* Ca2FeMo3O12 (I41/a): ML-DFT-r2SCAN E_f -2.44 eV/atom
* Mg11Ni13 (Cmmm, No. 65): ML-DFT-r2SCAN E_f -0.09 eV/atom
* Zr5TaRh6 (P222_1, No. 17): ML-DFT-r2SCAN E_f -0.78 eV/atom
* Tl2CaS2 (R-3m, No. 166): ML-rev-vdW-DF2 E_f -1.11 eV/atom
* W2MoSe6 (P-6m2, No. 187): ML-DFT-r2SCAN E_f -0.67 eV/atom
* Cu2HfAs (P6_3/mmc, No. 194): ML-DFT-r2SCAN E_f -0.40 eV/atom
* Hf2ZrNi2Pd2Sb4 (Pm, No. 6): ML-DFT-r2SCAN E_f -0.63 eV/atom
* Mg5RhPt6 (P6_3/m, No. 176): ML-DFT-r2SCAN E_f -0.73 eV/atom
* CaPtGa2O5 (Pccn): ML-r2SCAN+U E_f -2.05 eV/atom
* Ba4TiN4 (P-1, No. 2): ML-DFT-r2SCAN E_f -1.04 eV/atom
* Cu2NiSiTe4 (Pmn2_1, No. 31): ML-HSE06+D3 E_f -0.13 eV/atom
* HfSnOSe2 (P4/nmm, No. 129): ML-DFT-r2SCAN E_f -1.69 eV/atom
* PtH2Cl6 (C2/c, No. 15): ML-r2SCAN+rVV10 E_f -0.62 eV/atom
* CuV2O6 (C2/m, No. 12): ML-DFT-HSE06 E_f -2.04 eV/atom
* Zr12Ga32Cu7Ru7 (Ibam, No. 72): ML-DFT-r2SCAN E_f -0.53 eV/atom
* Ba2Ag3Se2S2 (I4/mmm, No. 139): ML-r2SCAN+rVV10 E_f -1.15 eV/atom